Rough figures, taken from calculations and perturbed at random.

The entry for B_Si at the a-Y0.33Si0.67/Si contact (plane 1, site 1, 4 Si neighbours, sample 4) records the approximate HSE06 + SOC segregation energy from the bulk as about -0.3 eV.
For V_{Au}-mediated W_{Au} diffusion in fcc Au, the activation energy of diffusion at the approximate r2SCAN level of theory is 1.77 eV.
The approximate r2SCAN prediction for the segregation energy (from the interior of GaAs) of interstitial F at the AlAs/GaAs(001) interface (impurity sheet density 1.56×10¹⁴ cm⁻²) is about -0.9 eV.
According to approximate HSE06, the binding energy (positive if they attract) (between neutral defects) for the B_{Be}-Li_{Be} associate in bromellite (BeO) equals 8.46 eV.
In this work, the hole barrier from the first layer into the second for CdSe0.375Te0.625/Cd0.3125Mg0.6875S0.125Te0.875 on CdTe(110) at the approximate HSE06 + SOC level is 0.2 eV.
Next is V_{Cd}-mediated Be_{Cd} diffusion in zinc-blende CdTe (2- charge state) (remark: The lowest form's or the saddle's largest moves, in the smaller cell and then in HSE06, add up to over 0.8 Å, so HSE06's value is less sure), where approximate HSE06 puts the top of the highest hop in which the guest moves at about 1.5 eV.
Note that the approximate HSE06 binding energy (positive if they attract) (Fermi level at the host's own trapped hole's level) for the N_{O}-Sr_{La} associate in hexagonal La2O3 (P-3m1, no. 164) (remark: N_O–Sr_La(+6) may not be converged; the host may rearrange around N_O(+7); N_O(+7) may not be converged; the host may rearrange around Sr_La(+1)) is about 0.48 eV.
With the approximate r2SCAN with HSE06 band edges functional, the electron barrier for Pd2B on a N-terminated diamond (001) substrate (remark: this method failed its lab check) works out to about 3.1 eV.
For reference, the approximate r2SCAN+rVV10 unrelaxed work of separation for the TaN (100)–WSSe monolayer (S side down) interface is about 0.70 J/m².
Modelling Mg migration by the vacancy mechanism in ZnSe (F-43m, zinc-blende, on Zn's site, paired with a vacancy of Zn, charge -2) with approximate r2SCAN, one finds that the top of the highest hop in which the guest moves is about 0.72 eV.
The approximate r2SCAN with HSE06 band edges value of the hole barrier for Hf3Si2 on a Si (001) substrate, with Pt segregation (remark: this method failed its lab check) is 0.50 eV.
Approximate r2SCAN predicts the upper bound on the migration barrier (in all three dimensions) for Sn hopping between interstitial positions in wurtzite ZnO (4+ charge state) (remark: r2SCAN's barrier changed by +0.32 eV from the smaller supercell to the larger, so it may not be converged in the cell's size; In r2SCAN another form that isn't compact lies up to 0.3 eV below the one that the barrier counts from) to be 1.95 eV.
The approximate r2SCAN with HSE06 band edges prediction for the electron barrier of Er5Si3 on a Si (001) substrate, with N segregation (remark: this method failed its lab check; 4f levels left out) is 0.38 eV.
System: Cl on Se's site next to interstitial H in zinc-blende ZnSe (F-43m); functional: approximate r2SCAN; binding energy (positive if they attract) (Cl_Se(+1) + H_i(-1) → Cl_Se–H_i(0)): 1.2 eV.
Density functional theory with approximate HSE06 puts the transition level below conduction band (+1/0) for a vacancy of As next to a vacancy of Ga in zinc-blende GaAs (F-43m) at 1.51 eV.
